In place of calculations or measurements, all entries below give a machine-learned model's estimate of what the named method would yield. Some random noise has been added.

For the defect binding energy (pair and separate parts all uncharged, positive means bound) of Bi at a site normally held by Ga and Mn at an interstitial site side by side in wurtzite GaN, surrogate HSE06 yields 1.0 eV.
In surrogate HSE06, the neutral-state binding energy associated with the 1NN complex of a single Hf interstitial with the Bi-on-O substitution in wurtzite BeO is 4.93 eV.
The table lists the surrogate HSE06 pairing energy (isolated neutral defects minus neutral pair, positive if bound) for the first-neighbour pair formed by a single Al interstitial and interstitial Ag in Si2N2O as 1.2 eV.
Q: What is the surrogate HSE06 neutral binding energy (referenced to the two isolated neutral defects, positive if pairing is favoured) for an extra Li atom between lattice sites and the Sc vacancy on neighbouring sites in Sc2O3 (Ia-3)? A: 6.0 eV.
For an empty C lattice site in the first coordination shell of substitutional Mn on the Si site in SiC (F-43m) (remark: all defects neutral), we find the surrogate HSE06 defect-pair binding energy to be 2.2 eV.
